These calculated values have been blurred a little, so none is exact

The F_O-H_i complex in α-Al2O3 in R-3c was studied in approximate HSE06 (remark: a lower state of F_O–H_i(+3) may be missing), where its binding energy (positive if they attract) (F_O(+1) + H_i(+1) + h⁺ → F_O–H_i(+3)) equals 0.09 eV. A single C atom replacing O paired with the La_Hf substitutional defect at nearest-neighbour distance in monoclinic HfO2 was studied in approximate HSE06, where its position of the -1/-2 level above the VBM equals 3.5 eV. Within approximate HSE06, a Ca atom occupying a Ga site beside an As atom occupying a N site in wurtzite GaN (remark: As_N–Ca_Ga can rearrange into a lower defect) is found to have a binding energy (positive if they attract) (As_N(+1) + Ca_Ga(+1) → As_N–Ca_Ga(+2)) of 1.47 eV. A C_O substitution paired with a hydrogen atom at an interstitial site in monoclinic ZrO2 was studied in approximate HSE06, where its fixed-charge binding energy for C_O(-2) + H_i(+1) → C_O–H_i(-1) equals 1.07 eV. The Al_Hf-Y_Zr complex in HfZrO4 in Pc (an ordered alloy) was studied in approximate HSE06 (remark: the host may rearrange around Al_Hf–Y_Zr(0)), where its binding energy of the 0 complex equals 1.71 eV.